ML estimates for materials that may not exist

## Ga2AlP3HCl (C2/m), Cl vacancy, in the growth that favours it most
ML-r²SCAN+rVV10 with HSE06 band edges results
remark: further charges may be stable
formation energy with the Fermi level at midgap: 1.13 eV

## Sn in Ag at 700 K
ML-DFT-r2SCAN results
GB segregation free energy: -0.14 eV

## vanadium (P4_2/mnm), neutral lattice vacancy (Va(V)), V-rich
ML-DFT-r2SCAN results
defect formation enthalpy ΔH_f: 2.85 eV

## PaN (110)/CuS2 (100)
ML-r²SCAN+rVV10 results
remark: this method failed a lab check
interfacial work of separation: 3.50 J/m²

## lithium lanthanum sulfide LiLaS2 (P4_12_12), (100)-oriented surface
ML-DFT-r2SCAN results
VBM depth below vacuum: 5.58 eV

## (100) Ag2HgGeTeS3 surface (P1)
ML-DFT-r2SCAN results
VBM depth below vacuum: 5.45 eV

## Ba6La3Ga6Co2Ru (P4/mmm)
ML-DFT-r2SCAN results
bare plasma frequency ω_pl: 2.24 eV

## monolayer arsenene on NbC(100)
ML-r²SCAN+rVV10 results
ideal work of separation (unrelaxed): 0.82 J/m²

## Li3MoHI3O13 (R3c)
ML-r²SCAN+rVV10 results
isotopically pure average lattice thermal conductivity at room temperature (r2SCAN, BTE): 1.59 W/m·K

## ordered Hf0.4Ti0.6Si (Fd-3m)
ML-DFT-r2SCAN results
bulk modulus: 144 GPa

## Ru (0001) in contact with sinoite-structured Si2N2O (110)
ML-r²SCAN+rVV10 results
remark: this method failed a lab check
interfacial work of separation: 2.18 J/m²

## Ra14GaSn (Cmmm)
ML-DFT-r2SCAN results
bare plasma frequency ω_pl: 1.40 eV